# Output of a DFT surrogate for possibly hypothetical materials (not simulated directly)

Compound & Space group & Method & Static dielectric constant \\
\hline
Ag3AsO4 & C2/c & ML-r2SCAN+U and HSE06 & 9.0 \\
orthorhombic ClLuO3Se & Pnma, No. 62 & ML-r2SCAN and HSE06 & 8.0 \\
cubic In6O9Pd2Sn & Fm-3m, No. 225 & ML-r2SCAN meta-GGA & 17.0 \\
orthorhombic Br5CaGeLi & Amm2, No. 38 & ML-r2SCAN and r2SCAN+rVV10 & 14.5 \\
rhombohedral MoO6SnY2 & R-3, No. 148 & ML-r2SCAN+U and HSE06 & 24.3 \\
tetragonal InO6Sr2Ta & I4/m, No. 87 & ML-r2SCANh & 24.3 \\
MgZnSe2 & P3m1 & ML-r2SCAN and r2SCAN+rVV10 & 8.1 \\
tetragonal CsI & P4/n, No. 85 & ML-r2SCAN and r2SCAN+rVV10 & 5.75 \\
triclinic O6TiW2 & P1, No. 1 & ML-r2SCAN+U and HSE06 & 26.9 \\
orthorhombic CoCu8O32V7 & Fmm2, No. 42 & ML-r2SCAN+U and HSE06 & 14.3 \\
BiTc2O5 & Pbam & ML-r2SCAN+U and HSE06 & 28.5 \\
orthorhombic C3H6O2 & Pnma, No. 62 & ML-r2SCAN meta-GGA & 3.62 \\
triclinic Ba2Hf4MgO15Sn4 & P-1, No. 2 & ML-r2SCANh & 20.7 \\
monoclinic As3Ga2In & Cc, No. 9 & ML-r2SCAN and r2SCAN+rVV10 & 14.6 \\
cubic Cs2Mg2O12S3 & P2_13, No. 198 & ML-HSE06 hybrid DFT & 6.7 \\
cubic NbSe4Tl3 & I-43m, No. 217 & ML-HSEsol & 19.0 \\
trigonal CuGaS12Zn10 & P31m, No. 157 & ML-r2SCAN meta-GGA & 9.1 \\
Ca3CdS4 & P-1 & ML-r2SCAN and r2SCAN+rVV10 & 14.3 \\
monoclinic B4Ba2O11Sc2 & C2/c, No. 15 & ML-r2SCAN meta-GGA & 12.2 \\
monoclinic CdH4O4P2 & C2/c, No. 15 & ML-r2SCAN+D4 & 5.25 \\
trigonal Ca5Nb4O15 & P-3m1, No. 164 & ML-r2SCANh & 73 \\
orthorhombic O7Sr3Ti2 & Cmc2_1, No. 36 & ML-r2SCAN meta-GGA & 79 \\
monoclinic Li3Mg2O6U & C2/m, No. 12 & ML-r2SCAN+U and HSE06 & 16.4 \\
tetragonal AlAs2La & I-42d, No. 122 & ML-HSE06 hybrid DFT & 24.0 \\